compound	space group	case	method	work function [eV]
CdAu₂GeTe₄	I-4	(123)-oriented surface	ML-r2SCAN	5.01